Predictions of a model fitted to DFT for materials that may not exist.

Q: What does ML-DFT-r2SCAN give for TiTlLi$_{2}$CsO$_{4}$ (P-1)?
A: The κ$_{L}$ (avg., isotopically pure, 300 K, r2SCAN-BTE) is 1.01 W/mK.

Task: estimate the ML-DFT-r2SCAN result for copper(II) orthovanadate (P-1) (at a temperature of 300 K).
Answer: k$_{L}$ (no isotope scattering) 4.3 W/mK

Task: estimate the ML-DFT-r2SCAN result for Sm$_{2}$S$_{2}$CN$_{2}$ (P-3m1) (at a temperature of 300 K).
Answer: k$_{L}$ (no isotope scattering) 6.6 W/mK

Q: What does ML-DFT-r2SCAN give for MgTiO$_{4}$·H$_{2}$O (P-1) (at a temperature of 300 K)?
A: The k$_{L}$ (no isotope scattering) is 5.1 W/mK.